Machine-learning estimates, not calculations

Calculations on a film of IrO<sub>2</sub> (100) on CsHgF<sub>3</sub> (100) with ML-r2SCAN+rVV10 (remark: this method failed a lab check: work of separation) yield a work of separation of 1.58 J/m².